# Predictions of a model fitted to DFT

- Zr in P63/mmc, dilute Mn solute: ML-r²SCAN heat of solution from its element 0.36 eV
- Ag3Sc3Se8Zr in R-3m: ML-r²SCAN shear modulus 17.9 GPa
- Al14GdSc2Se2 in P-1: ML-r²SCAN plasma frequency 4.09 eV
- monoclinic BiO2(100)/anti-PbCl2-type Cs2S(001) interface: ML-r2SCAN+rVV10 (remark: this method failed a lab check) work of separation 0.80 J/m²
- GeMg2P4Sn in I-4, O_{P}: ML-r2SCAN with HSE06 band edges (remark: further charges may be stable) transition level above valence band (0/-1) 1.17 eV
- Co11FeTa6Zn in Fdd2: ML-r²SCAN shear modulus 88 GPa
- In2Ir3La5 in I2_13: ML-r2SCAN, from the Fermi surface mean plasma frequency 1.82 eV
- GeH8Zn2 in C2/m: ML-r²SCAN mean electron mass 0.51 electron masses
- PdSbTi in F-43m: ML-r²SCAN bulk modulus 121 GPa
- amorphous La89Hf11 oxide: ML-r2SCAN with HSE06's shift (remark: a learned potential made the glass; this method failed a lab check) predicted Tauc gap 4.97 eV
- AgSbO3/LaGaO3 heterostructure on a (001) BaZrO3 substrate: an ML model of a dielectric-dependent hybrid + spin-orbit coupling (remark: this method failed a lab check) electron barrier from the first layer into the second 3.31 eV
- Si0.56Ti0.44O1.381N0.413 glass: ML-r²SCAN (remark: a learned potential made the glass) predicted gap with tail states 2.08 eV
- Al7GaO18Yb4 in P-3c1: ML-r²SCAN energy of formation -3.30 eV per atom
- SnZr3Co4 in Im-3m, (211) surface: ML-r²SCAN surface energy 2.20 J/m²
- Cu2HfS2Se in C2/m: ML-r²SCAN predicted band gap 0.86 eV
- Gd2HfMgO8Rb4 in Cmcm, (010) surface plane: ML-r²SCAN surface energy 0.37 J/m²
- interface between Lu2O3 and InSb: ML-r2SCAN with hybrid band edges (remark: a learned potential made the glass; this method failed a lab check) electron barrier 2.98 eV
- HgK4P2 in R-3m: ML-r2SCAN and r2SCAN+rVV10 static permittivity 7.4
- β-TeO3(11-20) covered by fcc Pd(100): ML-r2SCAN+rVV10 with HSE06 band edges (remark: this method failed a lab check) electron barrier -0.05 eV
- AgCa2FGeO4 in Pnma: ML-HSE energy of formation -2.38 eV per atom
- CoZr on amorphous HfO2 with 4.5 O/nm² between them: ML-r²SCAN (remark: a learned potential made the glass) unrelaxed work of separation 3.59 J/m²
- CuGeNb2Zr4 in P4/mmm: ML-r²SCAN plasma frequency 3.69 eV
- Ba(110)/BaO(001): ML-r2SCAN+rVV10 with HSE06 band edges electron barrier 0.05 eV
- Ca3P14Si8 in P2_1/c, As_{P}, under the most favorable growth conditions for the defect: ML-r2SCAN with HSE06 band edges (remark: further charges may be stable) formation energy with Fermi level in mid gap -0.03 eV
- Al6O20Se3Si in Cmmm: ML-r²SCAN shear modulus 160 GPa
- cubic Ag3PO4(100)/cubic SrF2(110) interface, coincidence cell 3: ML-r2SCAN+rVV10 (remark: this method failed a lab check) work of separation 0.72 J/m²
- trigonal CaZn2P2(0001)/trigonal Ge2Sb2Te5(0001) interface: ML-r2SCAN+rVV10 (remark: this method failed a lab check) work of separation 0.45 J/m²
- Cd2CsMgRbTe4 in P2_1/c: ML-r2SCAN+rVV10 and HSE06 static permittivity 9.6
- CoInSiZn in P4_2nm: ML-r²SCAN energy of formation -0.06 eV per atom
- CsLuP2Se7 in C2: ML-HSE predicted band gap 2.22 eV
- Y5Mg4Ru4 in I4/mmm: ML-r2SCAN, quasi-harmonic to first order mean linear thermal expansion at 300 K by r2SCAN 11.1 10⁻⁶/K
- Cs2Y3BO4N2 in R-3m, Si on N's site: ML-r2SCAN with HSE06 band edges (remark: further charges may be stable) transition level above valence band (+1/0) 1.96 eV